# Predictions of a model fitted to DFT for known or invented materials

Q: What does ML-DFT (r2SCAN) give for Ba2MnNpS6 (C2/m) (remark: without LO-TO splitting)?
A: The ω_max(Γ) is 355 cm^-1.

Task: estimate the ML-r2SCANh result for Li₂SrSnGeBr₄ (Cm) (remark: without LO-TO splitting).
Answer: ω_max(Γ) 372 cm^-1

Q: What does ML-r2SCAN+rVV10 give for Be₇Cu₂SnTe₇Se₃ (Cmce) (remark: without LO-TO splitting)?
A: The ω_max(Γ) is 563 cm^-1.

Q: What does ML-DFT (r2SCAN) give for CaHo₂Sc₄ZnS₁₁ (P-1) (remark: without LO-TO splitting)?
A: The ω_max(Γ) is 358 cm^-1.

Q: What does ML-hybrid DFT (HSE06) give for SrHf₂O₅ (Cmcm) (remark: without LO-TO splitting)?
A: The ω_max(Γ) is 775 cm^-1.

Q: What does ML-r2SCANh give for KAl₇In₇GaCu₁₆Te₃₂ (I-4) (remark: without LO-TO splitting)?
A: The ω_max(Γ) is 324 cm^-1.

Task: estimate the ML-DFT (r2SCAN) result for Ba₃SnTe₄ (P2₁) (remark: without LO-TO splitting).
Answer: ω_max(Γ) 132 cm^-1

Task: estimate the ML-DFT (r2SCAN) result for LiMgGaF₆ (P4₂nm) (remark: without LO-TO splitting).
Answer: ω_max(Γ) 611 cm^-1

Task: estimate the ML-DFT (r2SCAN) result for MgAl₂SnN₄ (P-1) (remark: without LO-TO splitting).
Answer: ω_max(Γ) 745 cm^-1

Task: estimate the ML-DFT (r2SCAN) result for CaSn4Te5 (R-3m) (remark: without LO-TO splitting).
Answer: ω_max(Γ) 177 cm^-1

Q: What does ML-DFT (r2SCAN) give for Y2HfO5 (Pnma) (remark: without LO-TO splitting)?
A: The ω_max(Γ) is 745 cm^-1.

Task: estimate the ML-DFT (r2SCAN) result for ScCoP (Pnma) (remark: without LO-TO splitting).
Answer: ω_max(Γ) 386 cm^-1